triclinic BaNa₂SnSeS₃ (P1), 300 K by ML-r2SCAN+rVV10 -> thermal diffusivity of the lattice 0.50 mm²/s
monoclinic LaAs₂ (P2₁/m), 300 K by ML-DFT-r2SCAN -> thermal diffusivity of the lattice 2.86 mm²/s
orthorhombic Rb₂SiO₃ (Immm), 300 K by ML-DFT-r2SCAN -> thermal diffusivity of the lattice 0.77 mm²/s
Na2PdO2 (Immm), at 300 K by ML-DFT-r2SCAN -> thermal diffusivity of the lattice 6.8 mm²/s
monoclinic ScSbSe₃ (Cm), 300 K by ML-r2SCAN+rVV10 -> thermal diffusivity of the lattice 1.72 mm²/s
Ge2SeS (Pmc21), at 300 K by ML-r2SCAN+rVV10 -> thermal diffusivity of the lattice 2.83 mm²/s
hexagonal KF (P6₃/m), 300 K by ML-DFT-r2SCAN -> thermal diffusivity of the lattice 1.64 mm²/s
Mg3Cd2O8 (P-1), at 300 K by ML-r2SCAN+U -> thermal diffusivity of the lattice 2.24 mm²/s
rhombohedral Bi₂SmCrO₆ (R3), 300 K by ML-r2SCAN+U -> thermal diffusivity of the lattice 1.04 mm²/s
monoclinic Ta₂Ga₆SbSe₉S₂ (C2/c), 300 K by ML-r2SCAN+rVV10 -> thermal diffusivity of the lattice 2.37 mm²/s
triclinic HfSc₃PdRuAu₅O₁₈ (P1̄), 300 K by ML-DFT-r2SCAN -> thermal diffusivity of the lattice 3.09 mm²/s
monoclinic ordered Cd₀.₅Zn₀.₅S (Cm), 300 K by ML-r2SCAN+rVV10 -> thermal diffusivity of the lattice 5.4 mm²/s
orthorhombic SrSiO₂(OH)₂ (P2₁2₁2₁), 300 K by ML-DFT-r2SCAN -> thermal diffusivity of the lattice 1.13 mm²/s
monoclinic CuSr₂F₆ (P2₁/c), 300 K by ML-DFT-r2SCAN -> thermal diffusivity of the lattice 0.65 mm²/s
monoclinic Li₂Sc₂W₃TeO₁₆ (P2), 300 K by ML-r2SCAN+rVV10 -> thermal diffusivity of the lattice 1.25 mm²/s
orthorhombic RaSc₃Br₃O₆ (Aea2), 300 K by ML-DFT-r2SCAN -> thermal diffusivity of the lattice 1.12 mm²/s